Calculated results with some random noise added

1. ordered zinc-blende Si0.5Ge0.5, Br_{i} diffusion, 1- charge state: approximate DFT (r2SCAN) three-dimensional migration energy 1.39 eV